Estimates for ideal, clean interfaces

Task: estimate the surrogate r2SCAN+rVV10 result for the tetragonal Cu2ZnGeS4(110)/spinel MgSc2S4(110) interface.
Answer: work of separation (WoS) 1.38 J/m^2

Task: estimate the surrogate r2SCAN+rVV10 result for I4/mcm Ta2B(101) on P-421c Pd4S(110).
Answer: work of separation (WoS) 5.2 J/m^2

Task: estimate the surrogate r2SCAN+rVV10 result for the cubic MgTe2(100)/tetragonal Ba2OTe(001) interface.
Answer: work of separation (WoS) 0.37 J/m^2

Task: estimate the surrogate r2SCAN+rVV10 result for the monoclinic TaSe3(10-2)/cubic Mo3Ga(100) interface.
Answer: work of separation (WoS) 2.24 J/m^2

Task: estimate the surrogate r2SCAN+rVV10 result for the tetragonal CoPt(001)/cubic DyH2(110) interface.
Answer: work of separation (WoS) 2.75 J/m^2

Q: What does surrogate r2SCAN+rVV10 give for the hexagonal CaAgAs(10-10)/trigonal SrZn2As2(0001) interface?
A: The work of separation (WoS) is 1.47 J/m^2.

Q: What does surrogate r2SCAN+rVV10 give for the defect chalcopyrite ZnAl2Se4(100)/hexagonal GaN(11-20) interface?
A: The work of separation (WoS) is 0.47 J/m^2.

Task: estimate the surrogate r2SCAN+rVV10 result for P63/mmc Tm(10-10) on P4/mmm NbRu(111).
Answer: work of separation (WoS) 4.2 J/m^2

Task: estimate the surrogate r2SCAN+rVV10 result for the hexagonal Pt2B(0001)/orthorhombic NiSi(111) interface.
Answer: work of separation (WoS) 3.56 J/m^2

Q: What does surrogate r2SCAN+rVV10 give for Pm-3m LaSn3(110) on Fm-3m Cu(110)?
A: The work of separation (WoS) is 2.17 J/m^2.

Q: What does surrogate r2SCAN+rVV10 give for the tetragonal YSi2(103)/hexagonal Mo2GaC(0001) interface?
A: The work of separation (WoS) is 3.99 J/m^2.

Task: estimate the surrogate r2SCAN+rVV10 result for the cubic CsPbCl3(100)/cubic BaO(100) interface.
Answer: work of separation (WoS) 0.66 J/m^2

Q: What does surrogate r2SCAN+rVV10 give for the orthorhombic SrSn(001)/tetragonal Cu2CdSiTe4(001) interface (remark: this method failed a lab check: work of separation)?
A: The work of separation (WoS) is 0.94 J/m^2.

Task: estimate the surrogate r2SCAN+rVV10 result for the Hf(0001)/ZrSiO4(100) (zircon structure) interface (remark: this method failed a lab check: a work of adhesion's change between two substrates).
Answer: interfacial cleavage energy 1.83 J/m^2

Task: estimate the surrogate r2SCAN+rVV10 result for the tetragonal Ba2CaWO6(110)/cubic NaBr(100) interface.
Answer: work of separation (WoS) 0.73 J/m^2

Task: estimate the surrogate r2SCAN+rVV10 result for Fm-3m HfN(100) on Fm-3m Fe3Al(100).
Answer: work of separation (WoS) 3.42 J/m^2

Q: What does surrogate r2SCAN+rVV10 give for the cubic Laves phase PrPt2(100)/tetragonal ScVO4(101) interface (remark: this method failed a lab check: work of separation)?
A: The work of separation (WoS) is 1.88 J/m^2.

Task: estimate the surrogate r2SCAN+rVV10 result for the orthorhombic Ag3Sn(001)/zircon-type HfSiO4(110) interface (remark: this method failed a lab check: work of separation).
Answer: work of separation (WoS) 0.45 J/m^2

Q: What does surrogate r2SCAN+rVV10 give for the monoclinic AlWO4(20-1)/tetragonal CuGaSe2(101) interface?
A: The work of separation (WoS) is 0.82 J/m^2.

Task: estimate the surrogate r2SCAN+rVV10 result for the tetragonal TaAs(001)/tetragonal YSi2(103) interface.
Answer: work of separation (WoS) 3.82 J/m^2

Task: estimate the surrogate r2SCAN+rVV10 result for the tetragonal FeNi(101)/β′-TaRu(110) interface.
Answer: work of separation (WoS) 4.66 J/m^2

Q: What does surrogate r2SCAN+rVV10 give for the RuAl(110)/Sr-terminated SrVO3(001) (cubic perovskite structure) interface (remark: this method has passed no lab check, and failed one on pairs that react)?
A: The interfacial cleavage energy is 1.05 J/m^2.

Task: estimate the surrogate r2SCAN+rVV10 result for the cubic PdCu3(111)/cubic HoTl(110) interface.
Answer: work of separation (WoS) 2.8 J/m^2

Q: What does surrogate r2SCAN+rVV10 give for I4/mcm Pt3Ge(101) on I4/mcm Mo5Si3(101)?
A: The work of separation (WoS) is 3.91 J/m^2.

Task: estimate the surrogate r2SCAN+rVV10 result for the hexagonal Hf(0001)/orthorhombic CoB(210) interface.
Answer: work of separation (WoS) 4.9 J/m^2

Q: What does surrogate r2SCAN+rVV10 give for the D0a TaNi3(100)/monoclinic Pd5B2(100) interface?
A: The work of separation (WoS) is 3.68 J/m^2.

Q: What does surrogate r2SCAN+rVV10 give for the orthorhombic NiGe(101)/orthorhombic LaAsTe(001) interface (remark: this method failed a lab check: work of separation)?
A: The work of separation (WoS) is 1.59 J/m^2.

Task: estimate the surrogate r2SCAN+rVV10 result for the CsCl-type PrHg(110)/TaN(10-10) [P-6m2] interface.
Answer: work of separation (WoS) 2.12 J/m^2

Q: What does surrogate r2SCAN+rVV10 give for the cubic ZrRu(100)/tetragonal BaZrN2(001) interface (remark: this method failed a lab check: work of separation)?
A: The work of separation (WoS) is 1.67 J/m^2.

Task: estimate the surrogate r2SCAN+rVV10 result for P4/mbm Nb3B2(110) on Cmcm InVO4(010) (remark: this method failed a lab check: work of separation).
Answer: work of separation (WoS) 3.01 J/m^2

Task: estimate the surrogate r2SCAN+rVV10 result for the rock-salt InTe(100)/cubic BAs(100) interface (remark: this method failed a lab check: work of separation).
Answer: work of separation (WoS) 0.88 J/m^2

Q: What does surrogate r2SCAN+rVV10 give for I4/m Ti5Te4(110) on P42/mnm SnO2(101) (remark: this method failed a lab check: work of separation)?
A: The work of separation (WoS) is 1.58 J/m^2.